Surrogate-model predictions for materials that may not exist (not first-principles results)

Within ML-DFT (r2SCAN), YInSiAg2O6 (Pmc2_1) is found to have a vib. free energy (600 K) of -75 meV/atom.